Crystal	Functional	ρ [g/cc]
amorphous Si58Sc32Y6La4 oxynitride with 6% N	an ML model of a learned potential	3.12